formula, space group, case, functional, remark, result
Zr3Pt3Bi4, I-43d, -, ML-r2SCAN shifted to the HSE06 gap, -, n(589 nm) 5.5
AgAlSeS, Cc, "Sr-on-Ag substitution, in the growth that favours it most", ML-r2SCAN with HSE06 band edges, further charges may be stable, formation energy in the +1 charge state with the Fermi level at the valence band maximum 0.2 eV
Sc4GaMoRu, P42/mnm, -, ML-DFT (r2SCAN), -, average interband contribution to Im(ε) in the 800–2500 nm range 39
BaCe2Fe6Pb2O14, P21/c, at 300 K, ML-r2SCAN+U, -, lattice component of thermal diffusivity 0.6 mm²/s
CaLa2BeO5, P21/c, -, ML-DFT (r2SCAN), -, predicted derivative of the band gap with respect to ln V -0.1 eV
Ta6Ni8Mo7Ir, R3m, -, ML-DFT (r2SCAN), -, average interband contribution to Im(ε) in the 800–2500 nm range 61
Mg4TiRh5, P4/mmm, -, ML-DFT (r2SCAN), -, reflectance at the local minimum of the reflection spectrum 47 %
InMg3Ga3, P63/m, -, ML-DFT (r2SCAN), -, reflectivity for light of wavelength 450 nm 87 %
ScAlN2, Pmc21, -, ML-DFT (r2SCAN), -, effective d_33 along the optimum direction 58 pC/N
ZnBi2Te2O10, P-1, -, ML-r2SCAN shifted to the HSE06 gap, -, ideal PCE at 0.5 μm absorber thickness (direct transitions only) 0 %
Y6Ge2Te3Se, C2/m, -, ML-DFT (r2SCAN), -, ε_2 at 2 eV excluding the intraband (Drude) term 9
Sc3Ni2IrB3, P-62m, -, ML-DFT (r2SCAN), -, stiffness coefficient c12 126 GPa